Estimated by a model fitted to DFT

ML-hybrid DFT (HSE06) predicts that a nearest-neighbor In$_{\mathrm{Zn}}$–O$_{\mathrm{Zn}}$ pair in zinc oxide has a binding energy (positive = bound) for (In$_{\mathrm{Zn}}$-O$_{\mathrm{Zn}}$)$^{0}$ formed from In$_{\mathrm{Zn}}^{+}$ + O$_{\mathrm{Zn}}^{-}$ of 1.01 eV.
ML-predicted hybrid DFT (HSE06) predicts that a nearest-neighbor Cu$_{\mathrm{Hf}}$–Sc$_{\mathrm{Hf}}$ pair in monoclinic hafnium oxide (remark: shallow levels aren't counted) has a (0/+) charge transition level above the VBM of 0.53 eV.
ML-hybrid DFT (HSE06) gives a nearest-neighbor Cd$_{\mathrm{Si}}$–Na$_{\mathrm{i}}$ pair in hafnon (hafnium silicate) (remark: shallow levels aren't counted) a (3−/−) charge transition level above the VBM of 6.86 eV.
ML-hybrid DFT (HSE06) gives a nearest-neighbor In$_{\mathrm{Si}}$–Ti$_{\mathrm{Si}}$ pair in silicon (remark: shallow levels aren't counted) a (0/+) charge transition level above the VBM of 0.1 eV.